Machine-learning estimates, not calculations

Compound	Symmetry	System	Method	Remark	Result
4H-SiC	-	C_i defect and the F_C substitutional defect side by side	ML-HSE06	-	binding energy of the +1 complex 4.32 eV
CdTe	-	mobile interstitial Mo with charge +3, zinc-blende	surrogate HSE06	-	hopping barrier for long-range diffusion 1.23 eV
Ge	Fd-3m	Mn on interstitial sites, q = 0, diamond-cubic	ML-predicted HSE06	-	long-range migration barrier 0.31 eV
monoclinic HfO2	-	K on Hf's site next to interstitial C	ML-predicted HSE06	shallow levels aren't counted	transition level below conduction band (+3/+1) 4.85 eV
α-quartz SiO2	P3221	Y_Si substitutional defect and H at an interstitial site side by side	ML-predicted HSE06	-	energy released by the reaction Y_Si(0) + H_i(+1) → Y_Si–H_i(+1) 1.35 eV
BN	F-43m	Ge(B) diffusing via V(B) carrying total charge -2, zinc-blende	ML-estimated HSE06	-	hopping barrier for long-range diffusion 3.66 eV
beta-Ga2O3	C2/m	Te_O-Te_O pair	ML-HSE06	-	binding energy (positive if they attract) (Fermi level at the conduction band's bottom) 0.26 eV
wurtzite GaN	-	Y on the Ga sublattice adjacent to the Cr interstitial	estimated HSE06	shallow levels aren't counted	+2/+1 charge-state transition energy above the VBM 1.7 eV